Q: What does ML-HSE06 hybrid DFT give for Mg on Dy's site in DyOF (R-3m) (remark: further charges may be stable; 4f levels left out)?
A: The transition level above valence band (0/-1) is 1.0 eV.

Q: What does ML-HSE06 hybrid DFT give for N on S's site in HfSnS3 (Pnma) (remark: further charges may be stable)?
A: The transition level above valence band (0/-1) is 0.0 eV.